We used a machine-learned model to estimate what the named method would give for every value below; these are not calculations or measurements. Some random noise has been added.

In ML-estimated DFT (r2SCAN), the work of separation after relaxation associated with CuAu(101) on ZrO2(001) (tetragonal zirconia structure) with 7.0 atoms/nm² of oxygen between them (remark: not checked against measurements) is 1.0 J/m2.
The ML-estimated hybrid DFT (HSE06) number for the binding energy (positive if they attract) (between neutral defects) of a substitutional F impurity at the Si site complexed with a substitutional N impurity at the Si site in zinc-blende SiGe (alloy in an ordered configuration) is 0.8 eV.
Q: What is the ML-estimated hybrid DFT (HSE06) binding energy (positive if they attract) (between neutral defects) for Ca on Zr's site next to interstitial Zn in monoclinic ZrO2 (P21/c)? A: about 5.5 eV.
Here the dopant segregation energy (positive if the dopant prefers the semiconductor interior to every interface site) for the ScSi/Ge(001) interface with an extra hydrogen atom between lattice sites (remark: an idealized interface) is given by ML-estimated DFT (r2SCAN) as -2.2 eV.
ML-estimated DFT (r2SCAN) predicts the relaxed work of separation (cost per unit area of detaching the film, with the impurity on the more favourable face) for Au(001)/TiN(001) (rock salt type) with 13.7 atoms/nm² of sulfur between film and substrate (remark: not checked against measurements) to be 0.27 J/m2.
If ML-estimated DFT (r2SCAN) is used for one zinc atom in place of a host Si atom at the plane of contact between V3Ge (relaxed from COD 1538974) and Si(001) (remark: an idealized interface), the resulting energy of segregation (dopant at the optimal interface site minus dopant in the semiconductor) is -1.8 eV.
Using ML-estimated DFT (r2SCAN), we find that the impurity-modified work of separation for Ni(111) bonded to ZrO2(111) (baddeleyite structure) with hydrogen at a coverage of 0.45 ML in between (remark: not checked against measurements) is about 0.2 J/m2.
Entry for an interstitial hydrogen atom at the interface of Ge(110) with an overlayer of YSi (CrB type) (remark: an idealized interface): ML-estimated DFT (r2SCAN) segregation energy = -1.1 eV.
We consider an interface between GdSi (FeB type) and Si(110) containing an interstitial boron atom (remark: an idealized interface), for which the ML-estimated DFT (r2SCAN) minimum segregation energy (interface minus semiconductor interior, at the most favourable site) is -4.12 eV.
In this work, the pair binding energy (positive if bound) for neutral defects for a Pt–Zr defect pair (Pt_Ge–Zr_i) in quartz-type germania at the ML-estimated hybrid DFT (HSE06) level is about 6.5 eV.
